1. F-terminated diamond(110)/Y interface: ML-r2SCAN with HSE06 band edges (remark: this method failed a lab check) Φ_Bn 1.03 eV
2. GaSb(110)/TiTe interface: ML-r2SCAN with HSE06 band edges (remark: this method failed a lab check) Φ_Bn 0.42 eV
3. Cd2SeTe(110)/La5Si3 interface: ML-r2SCAN with HSE06 band edges (remark: this method failed a lab check) Φ_Bn -0.35 eV
4. c-BN(001)/Zr2Ni interface: ML-r2SCAN with HSE06 band edges (remark: this method failed a lab check) Φ_Bn 3.47 eV
5. Hf3Rh5 on AlGaN2(10-10): ML-r2SCAN with HSE06 band edges (remark: this method failed a lab check) Φ_Bn 1.77 eV
6. GaP(001)/CaAl2 interface: ML-r2SCAN with HSE06 band edges (remark: this method failed a lab check) Φ_Bn 0.89 eV
7. ZrPd3 on N-terminated diamond(110): ML-r2SCAN with HSE06 band edges (remark: this method failed a lab check) Φ_Bn 2.47 eV
8. ScRh on ZnTe(110): ML-r2SCAN with HSE06 band edges (remark: this method failed a lab check) Φ_Bn 0.84 eV
9. Cd2SeTe(001)/PtIn2 interface: ML-r2SCAN with HSE06 band edges (remark: this method failed a lab check) Φ_Bn 0.02 eV
10. Nb3Ga2 on Si(110): ML-r2SCAN with HSE06 band edges (remark: this method failed a lab check) Φ_Bn 0.36 eV
11. GaN(000-1)/Zr2Pd interface: ML-r2SCAN with HSE06 band edges (remark: this method failed a lab check) Φ_Bn 0.42 eV
12. GaN(000-1)/Mo3Ga interface: ML-r2SCAN with HSE06 band edges (remark: this method failed a lab check) Φ_Bn 1.02 eV
13. ZnS(001)/YC2 interface: ML-r2SCAN with HSE06 band edges (remark: this method failed a lab check) Φ_Bn 0.81 eV
14. AlAs(001)/Ti2N interface: ML-r2SCAN with HSE06 band edges (remark: this method failed a lab check) Φ_Bn 0.87 eV
15. PtZn on 6H-SiC(0001): ML-r2SCAN with HSE06 band edges (remark: this method failed a lab check) Φ_Bn 1.59 eV
16. Ge(001)/ScNi2 interface: ML-r2SCAN with HSE06 band edges (remark: this method failed a lab check) Φ_Bn 0.30 eV
17. Hf2Ga3 on In2AsP(001): ML-r2SCAN with HSE06 band edges (remark: this method failed a lab check) Φ_Bn -0.03 eV
18. AlGaSb2(001)/Pt2Ga3 interface: ML-r2SCAN with HSE06 band edges (remark: this method failed a lab check) Φ_Bn 0.50 eV
19. PdCoO2 on AlSb(110): ML-r2SCAN with HSE06 band edges (remark: this method failed a lab check) Φ_Bn 1.13 eV
20. BeTe(110)/Nb2AlC interface: ML-r2SCAN with HSE06 band edges (remark: this method failed a lab check) Φ_Bn 1.61 eV
21. GaN(10-10)/TiB interface: ML-r2SCAN with HSE06 band edges (remark: this method failed a lab check) Φ_Bn 0.71 eV
22. 4H-SiC(0001)/Ca interface: ML-r2SCAN with HSE06 band edges (remark: this method failed a lab check) Φ_Bn 1.22 eV
23. β-Ga2O3(001)/Pt3In interface: ML-r2SCAN with HSE06 band edges (remark: this method failed a lab check) Φ_Bn 1.22 eV
24. Ga2AsSb(001)/HfGe interface: ML-r2SCAN with HSE06 band edges (remark: this method failed a lab check) Φ_Bn 0.08 eV